Please note that all values here are machine-learned estimates of the indicated method's results, not actual calculations or measurements. Some random noise has been added.

[ML-r2SCAN] The dopant segregation energy (positive if the dopant prefers the semiconductor interior to every interface site) for substitutional Sb at the interface between Zr5Te4 and Si(001) (remark: an idealized interface) is about -1.2 eV.
The segregation energy per dopant atom obtained with ML-r2SCAN for the Ru/Ge(111) heterointerface hosting the Al interstitial (remark: an idealized interface) is -2.6 eV.
For Nb(110) on CrB-type NbB(111) with a sheet density of 1.2e15 Cr atoms per cm² between them (remark: this method has passed no lab check, and failed one on pairs that react), the ML-r2SCAN+rVV10 film-substrate work of separation (including relaxation, with the impurity remaining on the surface where it is more stable) is about 4.6 J/m².
ML-r2SCAN puts the segregation energy (dopant energy at the best interface site minus that inside the semiconductor) for In on the Si sublattice at the interface of LaZn4 on Si(001) (remark: an idealized interface) at -1.56 eV.
Result for Co(0001) on ζ-Fe2N-type Mo2C(101) with S at a dose of 4.7e14 cm^-2 where the two meet (remark: not checked against measurements), ML-r2SCAN level, film-substrate work of separation (including relaxation, with the impurity remaining on the surface where it is more stable): 3.0 J/m2.
